Estimated by a model fitted to DFT

Crystal  Functional  Work of separation [J/m²]
tetragonal MnAl(001)/tetragonal In(101) interface  ML-estimated r2SCAN+rVV10  2.27